Estimates for ideal, clean interfaces

Within estimated r2SCAN+rVV10, CoAl(110) in contact with RuB₂(110) (remark: this method has passed no lab check, and failed one on pairs that react) is found to have a work of separation of 4.17 J/m².
the Pd₄Se(100) [P-42₁c]/Mo(110) [Im-3m] interface was studied in estimated r2SCAN+rVV10, where its work of separation equals 4.58 J/m².
Within estimated r2SCAN+rVV10, the Ta₂Ni(110) [I4/mcm]/RbSmS₂(10-14) [R-3m] interface (remark: this method failed a lab check: work of separation) is found to have a work of separation of 2.07 J/m².
In(101) in contact with YAlO₃(001) was studied in estimated r2SCAN+rVV10 (remark: this method failed a lab check: a work of adhesion's change between two substrates), where its work of separation equals 0.77 J/m².
Al3Sc(111) on MgO(001) (rock salt structure) was studied in estimated r2SCAN+rVV10 (remark: this method failed a lab check: a work of adhesion's change between two substrates), where its work of separation equals 0.67 J/m².
Ca(001) in contact with CaCO₃(10−14) was studied in estimated r2SCAN+rVV10 (remark: this method failed a lab check: a work of adhesion's change between two substrates), where its work of separation equals 0.85 J/m².
I-42d CuBSe2(101) on P-4m2 InGaP2(112) [zincblende (110)] was studied in estimated r2SCAN+rVV10, where its work of separation equals 1.04 J/m².
Within estimated r2SCAN+rVV10, the YPt₂(111) [Fd-3m]/MgAu(100) [Pm-3m] interface is found to have a work of separation of 2.94 J/m².
Within estimated r2SCAN+rVV10, the VTc(110) [Pm-3m]/MgNb₂O₆(010) [Pbcn] interface (remark: this method failed a lab check: work of separation) is found to have a work of separation of 2.03 J/m².
Within estimated r2SCAN+rVV10, the PtTe(0001) [R-3m]/TiSi₂(010) [Cmcm] interface is found to have a work of separation of 1.75 J/m².
P6/mmm BaAg5(11-21) on I4/mmm In(001) was studied in estimated r2SCAN+rVV10, where its work of separation equals 1.48 J/m².
the TiB₂(0001) [P6/mmm]/Mg₃Sb₂(0001) [P-3m1] interface was studied in estimated r2SCAN+rVV10 (remark: this method failed a lab check: work of separation), where its work of separation equals 2.83 J/m².